This thesis concerns LuY(FeO₃)₂, which has an ML-estimated fundamental gap of 1.88 electron volts.
Quick answer: Mg₀.₇Al₀.₁₅Ir₀.₁₂Li₀.₀₃B₂ has a room-temperature ML-estimated Debye temperature of 989 K.
Regarding Sc₃Al₈ (space group Immm, No. 71), its ML-estimated highest zone-centre phonon frequency is 9.31 THz.
fwiw the ML-estimated E_g of AgAsS₄Zn is 2.0 eV